According to ML-r2SCAN meta-GGA, sulfur dissolved at low concentration in beryllium (P6_3/mmc) has a heat of solution from its element of 1.8 eV.

At the ML-r2SCAN+rVV10 with HSE06 band edges level, single-layer MoSi2N4 supported on Sn(101) (remark: this method failed a lab check) shows an electron barrier of 0.4 eV.

At the ML-r2SCAN+rVV10 level, Ba15 S12 Sb2 Sr3 (Cmce) (remark: without LO-TO splitting) shows a highest zone-center phonon frequency of 231 cm⁻¹.

At the ML-HSE06+SOC level, the In0.875Ga0.125As0.875Sb0.125–Ga0.625Al0.375Sb heterointerface on a (001) GaSb substrate (remark: this method failed a lab check) shows an electron barrier from the first layer into the second of 1.2 eV.

According to ML-r2SCAN meta-GGA, Co1 Pd2 V1 (P4/mmm) has a plasma frequency of 3.7 eV.

At the ML-r2SCAN meta-GGA level, the (10-11) facet of F4 Te1 Y2 (R-3m) (from the bulk band edges) shows an ionization potential of 4.9 eV.

According to ML-r2SCAN+rVV10, the CrI3 homobilayer (remark: this method failed a lab check) has a work of separation of 0.21 J/m².

According to ML-r2SCAN+rVV10, the (10-1) facet of Bi3 Nd1 S6 (P2_1/m) (remark: 4f levels left out) has an ionization potential of 5.2 eV.

At the ML-r2SCAN meta-GGA level, the (410) facet of magnesium ferrite (Pnma) shows an ionization potential of 5.6 eV.

According to ML-r2SCAN meta-GGA, Al4 Ge3 O12 (P2/m) has an estimated band gap of 3.7 eV.

At the ML-r2SCAN+rVV10 level, P-6m2 NbN(10-10) on Ia-3 Y2O3(110) (remark: this method failed a lab check) shows a work of separation of 1.3 J/m².

At the ML-r2SCAN meta-GGA level, TmPt2Sn (P63/mmc) shows a resistivity at 300 K of 17 μΩ cm.

At the ML-HSE06 hybrid DFT level, potassium silicofluoride (P6_3mc) shows an estimated band gap of 10.0 eV.

At the ML-r2SCAN meta-GGA level, Ba2 Ni1 O4 (Pnma) shows a formation energy of -2.1 eV per atom.

At the ML-r2SCAN meta-GGA level, the (10-10) facet of Ca2 Sc1 Tb12 Te6 (P6_3/mmc) shows a surface energy of 0.7 J/m².

At the ML-r2SCAN+rVV10 with HSE06 band edges level, monoclinic Ir4Si5(001) on top of cubic CsPbBr3(100) (remark: this method failed a lab check) shows an electron barrier of 0.6 eV.

At the ML-HSE06 hybrid DFT level, a nitrogen-for-selenium substitution in B1 Cu1 Po1 Se1 (Cc) (remark: further charges may be stable) shows a transition level above valence band (0/-1) of 0.0 eV.

At the ML-r2SCAN meta-GGA level, Hf1 Na2 Te3 (C2/m) shows a mean electron effective mass of 0.8 electron masses.

At the ML-r2SCAN meta-GGA level, Al2 Mg1 Si1 Te3 Zn1 (Pc) shows an electronic permittivity by r2SCAN of 7.9.

According to ML-DD-RSH-CAM, interstitial H in SiGeO4 (Cmcm) (remark: further charges may be stable) has a transition level above valence band (+1/0) of 6.3 eV.

According to ML-r2SCAN meta-GGA, the (110) surface of Ac2CuO4 (Cmce) (from the bulk band edges) has an ionization potential of 3.2 eV.

According to ML-HSE06+SOC, In0.3125Ga0.6875As0.375Sb0.625/In0.8125Al0.1875As on Al0.4375Ga0.5625Sb(001) (remark: this method failed a lab check) has an electron barrier from the first layer into the second of -0.2 eV.

At the ML-r2SCAN meta-GGA level, the (210) surface of Ba6Ca2Ti4InO21 (P1) (from the bulk band edges) shows an ionization potential of 5.5 eV.

According to ML-r2SCAN+rVV10, Pm-3m BaZrO3(110) on P63/mmc Ti2AlC(0001) (remark: this method failed a lab check) has a work of separation of 2.7 J/m².

At the ML-r2SCAN+U+rVV10 level, Cl5 Cs3 Mg1 (I4/mcm) (remark: without LO-TO splitting) shows a highest zone-center phonon frequency of 401 cm⁻¹.

According to ML-r2SCAN+rVV10, FrKBeI4 (P21/m) has a hole mass of 1.2 m_e.

At the ML-r2SCAN+rVV10 level, C6H26As2Fe3N8S6 (P-1) shows a formation energy of -0.2 eV per atom.

According to ML-r2SCAN meta-GGA, Au8 Fe3 Ga3 Sn2 (Fmm2) has a formation energy of 0.0 eV per atom.

At the ML-RPBE level, the (0001) facet of N4 Na1 Ta3 (P6_3/mmc) shows an adsorption energy of O by RPBE of -0.3 eV.

According to ML-HSE06+SOC, the Ga0.75In0.25As–Ga0.25In0.75As heterointerface on a (001) GaAs substrate (remark: this method failed a lab check) has an electron barrier from the first layer into the second of -0.3 eV.

According to ML-r2SCAN meta-GGA, Ag1 Mg5 Na1 O16 P4 (C2/c) has an estimated band gap of 3.9 eV.

According to ML-r2SCAN meta-GGA, amorphous zirconium lanthanum oxynitride (Zr0.87La0.13O1.178N0.505) (remark: a learned potential made the glass) has a static dielectric constant of 28.